{"formula": "TiSbO4", "sg": "P63/mcm", "xc": "ML-G0W0 with spin-orbit coupling", "predicted band gap [eV]": 2.2}
{"formula": "SnAgF6", "sg": "P-1", "case": "T/K = 300", "xc": "ML-r²SCAN", "lattice thermal conductivity κ_pure of isotopically pure material [W/mK]": 2.4}
{"formula": "IrSbS", "sg": "Pbca", "case": "oxygen substituting for sulfur (OS), at the chemical potential limit most favorable to the defect", "xc": "ML-r2SCAN with HSE06 band edges", "remark": "further charges may be stable", "formation energy (E_F = E_g/2) [eV]": 1.3}
{"formula": "Ga4Cu", "sg": "I4/mmm", "xc": "ML-r²SCAN", "ΔE_f [eV/atom]": 0.0}
{"formula": "RbGeP", "sg": "Cm", "xc": "ML-HSE06", "predicted band gap [eV]": 2.0}
{"formula": "GaPuNiF6 (11-22)", "sg": "P312", "case": "from the bulk band edges", "xc": "ML-HSE06", "valence band maximum below the vacuum level [eV]": 5.8}
{"formula": "Y7AcNa8Cs16H48", "sg": "Cmcm", "xc": "ML-r²SCAN", "high-frequency dielectric constant": 3.1}
{"formula": "Bi0.5La0.5ScO3/KTaO3 interface, coherently strained to (001)-oriented SrTiO3", "xc": "an ML model of a dielectric-dependent hybrid+SOC", "remark": "this method failed a lab check", "VBM of La0.5Bi0.5ScO3 relative to KTaO3 [eV]": 1.2}
{"formula": "Nb5Ti3Sc2Se4S6 (010)", "sg": "Pmm2", "xc": "ML-r²SCAN", "adsorption energy E_ads of S at the r2SCAN level [eV]": -1.7}
{"formula": "Co2LaO4 (011)", "sg": "C2/m", "xc": "ML-r²SCAN", "surface energy σ [J/m²]": 0.9}
{"formula": "Ga4SiO8", "sg": "C2/m", "case": "Hf on Ga's site", "xc": "ML-HSE06", "remark": "further charges may be stable", "E(1+/0) - E_VBM [eV]": 4.6}
{"formula": "chalcopyrite BeGeAs2", "case": "native arsenic interstitial (As_i)", "xc": "ML-HSE06", "remark": "further charges may be stable", "E(1+/0) - E_VBM [eV]": 0.4}